crystal & space group & theory & estimated E$_{g}$ [eV] \\
\hline
LiBe2InP2Se & P21 & ML-HSE06 & 2.44 \\
Hf$_{2}$In$_{3}$Ni$_{9}$N$_{3}$ & P1, #1 & ML-HSE06 & 0.00 \\
Ti7PoTe8O40 & C2/c & ML-HSE06 & 2.90 \\
LiCu$_{5}$I$_{6}$ & C2, #5 & ML-HSE06 & 3.10 \\